README: all listed values are machine-learned estimates of what the stated method would give and should not be cited as calculations or measurements. Some random noise has been added.

The ML-r2SCAN number for the interfacial segregation energy of TiN on Ge(001) with one vanadium atom in an interstitial position at the interface (remark: an idealized interface) is -2.8 eV.
The ML-r2SCAN value of the segregation energy (dopant energy at the best interface site minus that inside the semiconductor) for the Nb/Si(001) interface with one S atom in an interstitial position (remark: an idealized interface) is -2.3 eV.
Note that the ML-r2SCAN relaxed film-substrate work of separation for the interface between Cr(110) and Si2N2O(110) (sinoite structure) containing Zr at 4.0 atoms per nm² (remark: not checked against measurements) is 2.9 J/m².
For the 1NN complex of an interstitial F atom with W on the Ga sublattice in Ga2O3, ML-HSE06 gives the neutral-pair binding energy as 2.64 eV.
The entry for the first-neighbour pair formed by a single Ag interstitial and an extra Cl atom between lattice sites in silicon (remark: all defects neutral) records the ML-HSE06 pairwise binding energy as about 1.2 eV.
Note that the ML-HSE06 neutral-state binding energy for a complex of the Cu_i defect and a single Be atom replacing Hf at nearest-neighbour separation in HfO2 (P21/c) is about 5.5 eV.
The ML-HSE06 value of the defect-pair binding energy (all species neutral, positive for attraction) for the 1NN complex of S at an interstitial site with substitutional Nb on the Ge site in quartz-type GeO2 is about 3.4 eV.
The entry for substitutional Sb at the Ge(001) face beneath a layer of Ta (bcc) (remark: an idealized interface) records the ML-r2SCAN dopant segregation energy (positive if the dopant prefers the semiconductor interior to every interface site) as -1.3 eV.
The ML-r2SCAN interface segregation energy (referenced to the dopant inside the semiconductor, negative if the best interface site attracts it) for an interface between CuTe (relaxed from COD 1526237) and Si(110) containing interstitial Cu (remark: an idealized interface) is -1.6 eV.
Applied to the Zn_i defect directly beside a single F atom replacing O in MgO (Fm-3m) (remark: all defects neutral), ML-HSE06 gives the binding energy as about 1.50 eV.
For a system consisting of Pt(111) on Li2SiO3(100) (lithium metasilicate structure) with 1/3 ML of H where the two meet (remark: not checked against measurements), the ML-r2SCAN relaxed separation work is 0.46 J/m².
Property: relaxed work of adhesion; system: Pt(111) on antifluorite-type Li2O(111) with an amount of H equivalent to 2/3 ML where the two meet (remark: this method failed a lab check: a work of adhesion's change between two substrates); ML-r2SCAN+rVV10 value: 1.3 J/m².
For the interface segregation energy for the O_i defect at the interface that Si(110) forms with Pt2Sn3 (relaxed from COD 1522860) (remark: an idealized interface), the ML-r2SCAN value is -1.0 eV.
In this work, the defect-pair binding energy (all species neutral, positive for attraction) for a complex of substitutional Sr and one Y atom in place of a host Ge atom at nearest-neighbour separation in Ge (Fd-3m) at the ML-HSE06 level is 2.3 eV.
The ML-HSE06 number for the binding energy (separated minus paired, all defects neutral) of the Ba_Be substitutional defect and an interstitial Fe atom on neighbouring sites in BeO (P63mc) is about 0.5 eV.
We report the ML-r2SCAN segregation energy per atom (most stable interface position minus a position inside the semiconductor) for LaGa2 (relaxed from COD 8101139) on Ge(001) with a single Al atom replacing Ge at the interface (remark: an idealized interface) as -0.8 eV.
